Output of a DFT surrogate for materials that may not exist.

ML-r²SCAN gives SiO2/HfO2 (amorphous, oxide dipole layer with P/Sr = 50/50) (remark: a learned potential made the glass; this method failed a lab check; the HfO2 is largely crystalline) a ΔVt of -0.692 V.
ML-r²SCAN predicts that amorphous SiO2/HfO2 with an oxide layer of 75% Sn and 25% Ga (remark: a learned potential made the glass; this method failed a lab check; the HfO2 is largely crystalline) has a ΔVt of 0.019 V.